{"compound": "Ni₈C₅", "space_group": "P4/mmm", "method": "ML-r²SCAN", "remark": "without LO-TO splitting", "top zone-centre optical mode [cm⁻¹]": 889}
{"compound": "SrNi₂(AsO₄)₂", "space_group": "R3̄", "system": "(022̄7) surface plane, from the bulk band edges", "method": "ML-HSE", "IP [eV]": 8.21}
{"compound": "GaAs/In0.375Al0.625As0.5P0.5 on GaAs(001)", "method": "ML-HSE06+SOC", "remark": "this method failed a lab check", "CBO (second layer − the first layer) [eV]": 0.17}
{"compound": "amorphous Sb27Se44Ti29", "method": "ML-r²SCAN+rVV10", "remark": "a learned potential made the glass", "material density [g cm⁻³]": 5.13}
{"compound": "Sr2CuTe3", "space_group": "Pmma", "method": "ML-r²SCAN", "formation energy from the elements [eV atom⁻¹]": -1.30}
{"compound": "NaBiTe2", "space_group": "R-3m", "method": "ML-HSE06, on the structure from r²SCAN+rVV10", "ion-clamped dielectric constant from the HSE06 hybrid functional": 11.9}
{"compound": "MgCu₄Au", "space_group": "F4̄3m", "system": "V_{Cu}⁰, Cu-rich", "method": "ML-r²SCAN", "formation energy E_f [eV]": 0.87}
{"compound": "calcium cyanamide (CaCN₂)", "space_group": "R3̄m", "method": "ML-r²SCAN", "static dielectric constant ε0": 7.6}
{"compound": "Mg₂MoRu", "space_group": "P4mm", "system": "(100) surface plane", "method": "ML-r²SCAN", "surface formation energy [J m-2]": 1.59}
{"compound": "ZnNb4S8", "space_group": "P63mc", "system": "(21-30) surface", "method": "an ML model of the study of adsorption in HSE06+D4 (starting from r²SCAN's structures)", "HSE06-D4 adsorption energy of NH₃ [eV]": -1.58}
{"compound": "GaGeSiP", "space_group": "Cc", "system": "neutral P vacancy, P-rich", "method": "ML-r²SCAN+rVV10", "formation energy E_f [eV]": 3.49}
{"compound": "ScRhNiAu", "space_group": "Pmmm", "method": "ML-r²SCAN", "formation energy from the elements [eV atom⁻¹]": -0.61}